According to ML-HSE06, BiF6Sn (Fm-3m) has a predicted band gap of 0.00 eV.